## Co6Se in R-3m, (01-12) surface
ML-r²SCAN results
estimated surface band gap: 0.74 eV

## CaSiO<sub>3</sub> (calcium metasilicate) in Pm-3m, (211) slab
ML-r²SCAN results
estimated surface band gap: 4.32 eV